Estimates, from a fitted model

For each compound: ML-estimated linear thermal expansion coefficient [10⁻⁶/K]; ML-estimated formation energy [eV/atom]; ML-estimated volume modulus [gigapascals]; ML-estimated average atomic volume [Å³]; ML-estimated Young modulus [GPa]
Zn2Ge, 17.3 -0.04 71 17.98 91
AgH$_3$SO$_5$ (Cc), 22.7 -1.12 27 11.02 22.1
Co$_{0.6}$Mn$_{0.4}$O, 11.8 -1.60 160 10.32 153
V$_6$Si$_2$B, 9.0 -0.60 200 12.49 324
Ce0.5Hf0.5O2, 7.9 -3.80 200 12.65 229
ZnTiF$_6$ (Fm-3m), 4.6 -3.23 54 13.88 94
BiSmBa$_2$O$_6$, 8.5 -2.69 120 16.28 156
SAl4, 13.6 -0.34 69 18.94 91
Fe$_2$Sr$_3$Ge$_3$O$_{12}$, 7.8 -2.40 120 13.06 142
Hf$_2$GeS, 9.1 -1.23 160 17.90 183
Mn2Sb0.3As0.7, 26.0 -0.23 71 15.85 81
Tm1.4Mn0.6O3, 8.5 -3.41 160 12.75 191
Ce$_{0.3}$La$_{0.7}$B$_{5.46}$, 5.8 -0.56 170 10.48 298
Zn2SiSnP4 (I-4), 6.0 -0.34 80 20.8 121
Nb$_2$NiO$_9$Sr$_3$, 9.9 -2.98 150 12.63 196
K4Ca2Ge3O10, 13.4 -2.37 61 15.99 76